Estimates for ideal, clean interfaces

Pt2B(10-10) on a CuInSe2(103) substrate by surrogate r2SCAN+rVV10 (remark: this method failed a lab check: work of separation) -> work of separation 1.62 J/m²
Pm-3m HfRu(100) on Fm-3m TbTe(100) by surrogate r2SCAN+rVV10 -> work of separation 2.36 J/m²
CoGa(110) on a ScRh3(100) substrate by surrogate r2SCAN+rVV10 -> work of separation 4.12 J/m²
Cmcm ScGe(010) on R-3 BiI3(0001) by surrogate r2SCAN+rVV10 (remark: this method failed a lab check: work of separation) -> work of separation 0.72 J/m²
SrP(10-10) on a K2HgO2(001) substrate by surrogate r2SCAN+rVV10 -> work of separation 0.52 J/m²
CuBS2(110) on a LiH(100) substrate by surrogate r2SCAN+rVV10 -> work of separation 0.37 J/m²
Ir(111) on a CuAl(001) substrate by surrogate r2SCAN+rVV10 -> work of separation 4.43 J/m²
In(110) on a CaI2(0001) substrate by surrogate r2SCAN+rVV10 (remark: this method failed a lab check: work of separation) -> work of separation 0.23 J/m²
TaNi2(001) on a TaB2(10-11) substrate by surrogate r2SCAN+rVV10 -> work of separation 4.14 J/m²
P63/mcm Hf5Si3(10-10) on Fd-3m HfMo2(110) by surrogate r2SCAN+rVV10 -> work of separation 5.72 J/m²
NiSi2(110) on a rhombohedral LaAlO3(11-20) substrate by surrogate r2SCAN+rVV10 (remark: this method failed a lab check: work of separation) -> work of separation 1.47 J/m²
Pmc21 AlGaN2(100) [wurtzite (11-20)] on I-42m NiSi3P4(100) by surrogate r2SCAN+rVV10 -> work of separation 1.4 J/m²
CoGa3(001) on a Ge(100) substrate by surrogate r2SCAN+rVV10 (remark: this method failed a lab check: work of separation) -> work of separation 2.08 J/m²
CaAg(010) on a TaP(001) substrate by surrogate r2SCAN+rVV10 -> work of separation 2.25 J/m²
hexagonal Co(10-11) on a Pt(110) substrate by surrogate r2SCAN+rVV10 -> work of separation 4.34 J/m²
NaInSe2(10-14) on a CdSnAs2(110) substrate by surrogate r2SCAN+rVV10 -> work of separation 0.55 J/m²
Ti3AlN(111) on a Ba5Ta4O15(0001) substrate by surrogate r2SCAN+rVV10 (remark: this method failed a lab check: work of separation) -> work of separation 1.61 J/m²
Zn(0001) on VC(110) (rock salt structure) by surrogate r2SCAN+rVV10 (remark: this method has passed no lab check, and failed one on pairs that react) -> work of separation 2.66 J/m²
ZrPtGe(101) on a ZrAl3(001) substrate by surrogate r2SCAN+rVV10 -> work of separation 3.27 J/m²
Pm-3m LaZn(110) on F-43m ScNiBi(110) by surrogate r2SCAN+rVV10 (remark: this method failed a lab check: work of separation) -> work of separation 1.97 J/m²
Dy(0001) on a FeSi(100) substrate by surrogate r2SCAN+rVV10 (remark: this method failed a lab check: work of separation) -> work of separation 3.77 J/m²
Zr(0001) on MgSiN2(100) (β-NaFeO2 structure) by surrogate r2SCAN+rVV10 (remark: this method failed its lab check) -> work of separation 2.75 J/m²
NiSb2(010) on an InTe(111) substrate by surrogate r2SCAN+rVV10 -> work of separation 0.94 J/m²
Ag(100) on a SrPd2(110) substrate by surrogate r2SCAN+rVV10 -> work of separation 2.04 J/m²
Mo(111) on a CaF2(110) substrate by surrogate r2SCAN+rVV10 (remark: this method failed a lab check: work of separation) -> work of separation 1.08 J/m²
NbGa3(112) on a LuS(100) substrate by surrogate r2SCAN+rVV10 -> work of separation 2.05 J/m²
Im-3m W(100) on R-3m RbLuS2(10-11) by surrogate r2SCAN+rVV10 (remark: this method failed a lab check: work of separation) -> work of separation 1.17 J/m²
HfO2(010) (Pbca) on an YNbO4(010) substrate by surrogate r2SCAN+rVV10 -> work of separation 2.72 J/m²
BaZrO3(100) on a Li2CeP2(10-11) substrate by surrogate r2SCAN+rVV10 -> work of separation 0.91 J/m²
Sc-terminated aluminium diboride-structured ScB2(0001) with a Hf(0001) overlayer by surrogate r2SCAN+rVV10 (remark: this method has passed no lab check, and failed one on pairs that react) -> work of separation 3.16 J/m²
wurtzite-structured ZnO(10−10) with a NiAl(110) overlayer by surrogate r2SCAN+rVV10 (remark: this method failed a lab check: a work of adhesion's change between two substrates) -> work of separation 1.68 J/m²
AuBr(001) on a Sr2Nb2O7(010) substrate by surrogate r2SCAN+rVV10 -> work of separation 0.23 J/m²